Surrogate-model predictions

surrogate HSE06 run on HfZrO4 [Pc], Y on Hf's site next to a vacancy of Hf, an ordered alloy finished: binding energy for neutral defects (isolated defects minus complex) = 0.86 eV
ML-estimated HSE06 run on zinc-blende GaAs [F-43m], Al on Ga's site next to interstitial Li finished: binding energy for neutral defects (isolated defects minus complex) = -0.06 eV
ML-HSE06 run on diamond-cubic Ge [Fd-3m], N on Ge's site next to interstitial Cu finished: binding energy for neutral defects (isolated defects minus complex) = 1.48 eV
surrogate HSE06 run on beta-Ga2O3 [C2/m], Mg on Ga's site next to interstitial Cu finished: binding energy for Mg_Ga⁻ + Cu_i⁺ → (Mg_Ga–Cu_i)⁰ (isolated defects minus complex) = 0.67 eV
ML-predicted HSE06 run on rutile SnO2 [P42/mnm], Al on Sn's site next to I on O's site finished: binding energy for p-type limit, EF = Ev (isolated defects minus complex) = 2.11 eV
estimated HSE06 run on antiferrodistortive strontium titanium trioxide, As–Cl defect pair (As_O–Cl_O) finished: binding energy for As_O³⁺ + Cl_O⁺ → (As_O–Cl_O)⁴⁺ (isolated defects minus complex) = 0.06 eV
ML-predicted HSE06 run on zinc-blende ZnSe [F-43m, cubic], P–C defect pair (P_Zn–C_i) finished: binding energy for P_Zn⁺ + C_i⁻ → (P_Zn–C_i)⁰ (isolated defects minus complex) = 1.65 eV
estimated HSE06 run on wurtzite AlN [P63mc], Mn on Al's site next to Zr on Al's site finished: binding energy for EF = Ev + Eg/2 (isolated defects minus complex) = 0.76 eV
ML-HSE06 run on alpha-quartz silicon(IV) oxide, Ba–Cu defect pair (Ba_Si–Cu_i) finished: binding energy for Ba_Si²⁻ + Cu_i⁺ → (Ba_Si–Cu_i)⁻ (isolated defects minus complex) = 3 eV
estimated HSE06 run on B4 zinc monoxide, Li–Mn defect pair (Li_i–Mn_i) finished: binding energy for Li_i⁺ + Mn_i³⁺ → (Li_i–Mn_i)⁴⁺ (isolated defects minus complex) = -1.13 eV
ML-predicted HSE06 run on zircon-type hafnium(IV) silicate, C–Ti defect pair (C_O–Ti_Hf) finished: binding energy for C_O⁶⁺ + Ti_Hf⁰ → (C_O–Ti_Hf)⁶⁺ (isolated defects minus complex) = 0.53 eV
estimated HSE06 run on monoclinic HfO2 [P21/c], C on Hf's site next to interstitial Cr finished: binding energy for C_Hf⁻ + Cr_i⁰ → (C_Hf–Cr_i)⁻ (isolated defects minus complex) = 2.75 eV
ML-HSE06 run on diamond cubic elemental silicon [Fd-3m, cubic], Bi–Pd defect pair (Bi_Si–Pd_Si) finished: binding energy for Bi_Si⁺ + Pd_Si⁰ → (Bi_Si–Pd_Si)⁺ (isolated defects minus complex) = 0.22 eV
ML-estimated HSE06 run on cubic zinc monosulfide, P–vacancy defect pair (P_Zn–V_Zn) finished: binding energy for P_Zn⁰ + V_Zn²⁻ → (P_Zn–V_Zn)²⁻ (isolated defects minus complex) = 0.38 eV
ML-estimated HSE06 run on ceria (ceric oxide) [Fm-3m, cubic], Na–P defect pair (Na_Ce–P_O) finished: binding energy for Na_Ce⁻ + P_O⁵⁺ → (Na_Ce–P_O)⁴⁺ (isolated defects minus complex) = 4.29 eV
ML-estimated HSE06 run on α-aluminum(III) oxide, Ga–N defect pair (Ga_Al–N_O) finished: binding energy for EF = Ev + Eg/2 (isolated defects minus complex) = 0.24 eV
surrogate HSE06 run on indium gallium zinc oxide [P2/m, monoclinic], Ba–Hf defect pair (Ba_Ga–Hf_In), ordered alloy finished: binding energy for Ba_Ga⁺ + Hf_In⁺ → (Ba_Ga–Hf_In)²⁺ (isolated defects minus complex) = 0.04 eV
ML-estimated HSE06 run on CuAu-I ordered InGaAs2, Lu–Si defect pair (Lu_In–Si_As), ordered alloy finished: binding energy for neutral defects (isolated defects minus complex) = 0.02 eV
surrogate HSE06 run on monoclinic ZrO2 [P21/c], C on O's site next to interstitial Co finished: binding energy for C_O⁶⁺ + Co_i²⁺ → (C_O–Co_i)⁸⁺ (isolated defects minus complex) = -1.79 eV
ML-predicted HSE06 run on 4H-carborundum [P63mc, hexagonal], Au–B defect pair (Au_Si–B_C) finished: binding energy for EF = Ev + Eg/2 (isolated defects minus complex) = 0.57 eV
ML-estimated HSE06 run on cubic diamond (carbon), Pd–C defect pair (Pd_C–C_i) finished: binding energy for Pd_C⁺ + C_i⁰ → (Pd_C–C_i)⁺ (isolated defects minus complex) = 4.23 eV
ML-HSE06 run on h-BN [P63/mmc], As on B's site next to Ga on B's site finished: binding energy for As_B⁰ + Ga_B⁰ → (As_B–Ga_B)⁰ (isolated defects minus complex) = 0.34 eV
ML-predicted HSE06 run on zinc-blende aluminium arsenide, Cl–Sn defect pair (Cl_As–Sn_Al) finished: binding energy for neutral defects (isolated defects minus complex) = 0.89 eV
ML-HSE06 run on hexagonal La2O3 [P-3m1], Fe on La's site next to Sr on La's site finished: binding energy for n-type limit, EF = Ec (isolated defects minus complex) = -0.18 eV